Approximate values: calculated results with some random noise added.

Note on S on Si's site next to interstitial Cl in diamond cubic Si (Fd-3m): (0/+) defect level below the bottom of the conduction band with approximate HSE06 is about 0.2 eV.
Density functional theory with approximate HSE06 puts the pairing energy (energy cost of separating the pair) for neutral defects for C on O's site next to interstitial Li in β-Ga2O3 (C2/m) at 0.75 eV.
Modelling the ScOBr/MgBr2 vdW heterojunction with approximate r²SCAN+rVV10 with HSE06 band edges, one finds that the ΔEc (ScOBr relative to MgBr2) is about -1.04 eV.
Q: What is the approximate r²SCAN+rVV10 with HSE06 band edges ΔEv (HfO2 relative to SiC) for cubic HfO2(111) on top of 6H SiC(0001)B? A: -0.8 eV.
In the case of interstitial vanadium diffusion in Al2O3 (#12, θ-phase, q = +3, unpaired electrons: 2), the Em in the (1 0 0) plane (upper bound) from approximate r²SCAN is about 1.2 eV.
With the approximate r²SCAN functional, the migration energy (Em) for three-dimensional transport for diffusion of Ca-site Zn via Ca vacancies in CaF2 (#225, fluorite-type, q = -2) works out to about 1.5 eV.
The predicted pairing energy (energy cost of separating the pair) for neutral defects for the (C(O) + Mg(Zr)) complex in monoclinic O2Zr, using approximate HSE06, is 4.69 eV.
What does approximate PBE0 give for the (+/3+) defect level above the top of the valence band of the (Be(Ga) + C(O)) complex in β-Ga2O3 (#12)? about 3.74 eV.
For the (H(i) + H(i)) complex in CaF2 (#225), the approximate HSE06 pairing energy (energy cost of separating the pair) for neutral defects is 4.66 eV.
Approximate r²SCAN predicts the activation barrier for 3D migration (upper bound) for Zn(i) migration in BeO (#186, wurtzite, q = +2) to be about 1.36 eV.
The pairing energy (energy cost of separating the pair) for EF at midgap that approximate HSE06 assigns to the (In(Zn) + H(i)) complex in SeZn is 0.28 eV.
Approximate r²SCAN predicts the Arrhenius activation energy for diffusion for diffusion of Ni-site Si via Ni vacancies in Ni to be 2.3 eV.
The GB segregation energy at the energetically preferred site that approximate r²SCAN assigns to Ag in W at 800 K is about -1.50 eV.
With the approximate HSE06 functional, the Em along [0 0 1] for Cu(i) migration in HfO4Si (#141, zircon-type, q = +1) works out to 0.2 eV.
Checked the approximate r²SCAN highest saddle-point energy for solute jumps for diffusion of Ni-site Co via Ni vacancies in Ni and got 1.32 eV.
As for the F(i) defect in zinc-blende GeSi (#216, an ordered alloy) (remark: F_i(+1) can rearrange into a lower defect; F_i can rearrange into a lower defect), the metastable (0/+) defect level above the top of the valence band with approximate HSE06 comes out at about 1.05 eV.
The approximate r²SCAN number for the segregation energy from bulk Al0.5Ga0.5As of the copper interstitial at the interface between Al0.5Ga0.5As and the GaAs(001) substrate (0.78×10¹⁴ per cm²) is 0.04 eV.
For the (N(O) + N(O)) complex in HfO2 (#29), we find the approximate HSE06 metastable (-/0) defect level below the bottom of the conduction band to be about 3.2 eV.
